Br$_{5}$RbU [#15] by ML-r2SCAN+U shifted to the HSE06 gap -> estimated onset above band gap 0.407 eV
FeK$_{2}$S$_{4}$Ti [#70] by ML-r2SCAN+rVV10 shifted to the HSE06 gap -> estimated onset above band gap 0.095 eV
BrH$_{2}$Y [#15] by ML-r2SCAN+rVV10 shifted to the HSE06 gap -> estimated onset above band gap 0.310 eV
Sr12Co6O23 [P-1] by ML-r2SCAN+U shifted to the HSE06 gap -> estimated onset above band gap 0.105 eV
Li3Ag3MnBr8 [R-3m] by ML-r2SCAN+U+rVV10 shifted to the HSE06 gap -> estimated onset above band gap 0.773 eV
K$_{2}$O$_{7}$Ti$_{2}$Zn$_{2}$ [#72] by ML-r2SCAN shifted to the HSE06 gap -> estimated onset above band gap 0.197 eV
O$_{20}$P$_{4}$Sb$_{6}$Sr [#2] by ML-r2SCAN shifted to the HSE06 gap -> estimated onset above band gap 0.099 eV
Tl2OsI6 [I4/mmm] by ML-r2SCAN+rVV10 shifted to the HSE06 gap -> estimated onset above band gap 0.295 eV
bismuth cuprate (Bi$_{2}$CuO$_{4}$) [#12] by ML-r2SCAN shifted to the HSE06 gap -> estimated onset above band gap 0.206 eV
C$_{22}$H$_{30}$Cl$_{4}$N$_{8}$Pt [#2] by ML-r2SCAN+rVV10 shifted to the HSE06 gap -> estimated onset above band gap 0.103 eV
gallium orthovanadate (GaVO$_{4}$) [#220] by ML-r2SCAN shifted to the HSE06 gap -> estimated onset above band gap 0.112 eV
HgRb$_{2}$Se$_{2}$ [#12] by ML-r2SCAN+rVV10 shifted to the HSE06 gap -> estimated onset above band gap 0.405 eV